Estimated by a model fitted to DFT

According to ML-predicted HSE06 hybrid DFT, the Be<sub>i</sub>-N<sub>O</sub> complex in o-HfO<sub>2</sub> [Pca2<sub>1</sub>] (remark: shallow levels aren't counted) has a (+1/-1) level relative to the valence band maximum of 4.74 eV.
At the ML-predicted HSE06 hybrid DFT level, the Bi<sub>C</sub>-Al<sub>Si</sub> complex in 4H-SiC (remark: shallow levels aren't counted) shows a (0/-2) level relative to the valence band maximum of 3.09 eV.